# Predictions of a model fitted to DFT for possibly hypothetical materials

orthorhombic LaYIrGa (space group Amm2) by ML-r2SCAN => D(E_F) with spin-orbit interaction 0.73 per eV per atom
SrSi2 (space group Pnma) by ML-r2SCAN => phonon free energy at 600 K -138 meV per atom
trigonal TlCu2AuCl10 (space group P-31m) by ML-r2SCAN => κ_ph,min 0.386 W/m·K
tetragonal YFe9Si4 (space group I4/mcm) by ML-r2SCAN => DOS at the Fermi level 0.584 per eV per atom
triclinic C16H12Cl2N4Ga (space group P-1) by ML-r2SCAN+rVV10 shifted to the HSE06 gap => direct absorption coefficient at 589 nm 0.0 per μm
orthorhombic Cs2SrTe2 (space group Ibam) by ML-r2SCAN+rVV10 => phonon free energy at 50 K 9.8 meV per atom
orthorhombic CaSnN2 (space group Pna21) by ML-r2SCAN => polaronic electron mass 0.280 m0
BiLaTe3 (space group P21/m) by ML-r2SCAN and r2SCAN+rVV10 => highest polar longitudinal optical phonon frequency 163 1/cm
trigonal SrSiSeO6 (space group P312), neutral vacancy on the O sublattice (VO), O-rich growth conditions by ML-r2SCAN => change in net magnetic moment -0.01 μ_B
K2Na2SiGeO6 (space group C2/c) by ML-r2SCAN => highest polar longitudinal optical phonon frequency 1020 1/cm
monoclinic Cs3(SeH)Se (space group P21/c) by ML-r2SCAN+rVV10 shifted to the HSE06 gap => static electronic birefringence 0.035
Sr2Rh3Zn4Ga (space group P-4m2) by ML-r2SCAN => absorptance averaged over the solar spectrum in the opaque limit 36.7 %
monoclinic Cu2CdIn2S5 (space group Cm) by ML-r2SCAN => m*_DOS,h 1.63 m0
tetragonal Y4C3 (space group I4/mmm) by ML-r2SCAN => average sound speed v_avg 3.41 km/s
monoclinic ZnGe3O6 (space group P21) by ML-r2SCAN => α_e 2.53
rhombohedral Mg2FeRuS6 (space group R3) by ML-r2SCAN+U => equivalent Debye temperature for the first phonon frequency moment 463 K
monoclinic Rh6BCr2 (space group C2/m) by ML-r2SCAN => ρ_0λ product 13.5 ×10⁻¹⁶ Ω m²
MgCdTe2 (space group R3m), N on Te's site, in the growth that favours it most by ML-r2SCAN+rVV10 with HSE06 band edges (remark: further charges may be stable) => formation energy at the VBM for charge state 0 2.84 eV
BaCaRh2Sn2 (space group P4mm) by ML-r2SCAN+rVV10 => stiffness coefficient c33 38 GPa
Tl2LaInSe4 (space group P2/m) by ML-r2SCAN => electronic band gap at the r2SCAN level without SOC 0.34 eV
tetragonal Eu2GeMoO8 (space group I-4) by ML-r2SCAN => tensile modulus 114 GPa
orthorhombic CaIr2In5 (space group Immm) by ML-r2SCAN => ε_2^inter(3 eV) 11.3
triclinic Ir2Zn3Sn5 (space group P1) by ML-r2SCAN => ε_2^inter(2 eV) 24.6
tetragonal BeAl2Se4 (space group I-4) by ML-r2SCAN shifted to the HSE06 gap => index of refraction for c-polarized light (589 nm) 2.48